MgPt<sub>3</sub>O<sub>4</sub> (Cmmm) | ML-DFT (r2SCAN) | elastic modulus (E) 149 GPa
La2Dy4CuP3 (P-4m2) | ML-DFT (r2SCAN) | elastic modulus (E) 100 GPa
AuIn3O6 (P-1) | ML-r2SCAN+rVV10 | elastic modulus (E) 165 GPa
Sr<sub>3</sub>P<sub>4</sub>O<sub>12</sub> (Im-3) | ML-DFT (r2SCAN) | elastic modulus (E) 66 GPa
Mn<sub>3</sub>Nb<sub>16</sub>FeC<sub>16</sub> (P-3m1) | ML-DFT (r2SCAN) | elastic modulus (E) 389 GPa
HfMo<sub>2</sub> (I4/mmm) | ML-DFT (r2SCAN) | elastic modulus (E) 228 GPa
RhCdTe (Cmmm) | ML-r2SCAN+rVV10 | elastic modulus (E) 83 GPa
Gd<sub>3</sub>MgO (Pm-3m) | ML-DFT (r2SCAN) | elastic modulus (E) 102 GPa
Y<sub>4</sub>FePt<sub>3</sub> (Pmmm) | ML-DFT (r2SCAN) | elastic modulus (E) 97 GPa
HGa<sub>4</sub>N<sub>5</sub> (P-4m2) | ML-DFT (r2SCAN) | elastic modulus (E) 207 GPa
Na2MgGeSe4 (P2/m) | ML-r2SCAN+rVV10 | elastic modulus (E) 67 GPa
NiGa<sub>2</sub>Ge<sub>2</sub> (I-42d) | ML-DFT (r2SCAN) | elastic modulus (E) 107 GPa
Os<sub>5</sub>Ga (P-3c1) | ML-DFT (r2SCAN) | elastic modulus (E) 448 GPa
Sc3PtCu2In3 (P-62m) | ML-DFT (r2SCAN) | elastic modulus (E) 118 GPa
Rb<sub>3</sub>Y<sub>2</sub>ScBe<sub>3</sub>S<sub>9</sub> (Cmcm) | ML-r2SCAN+rVV10 | elastic modulus (E) 69 GPa
Ti<sub>4</sub>CoC (Pmm2) | ML-DFT (r2SCAN) | elastic modulus (E) 167 GPa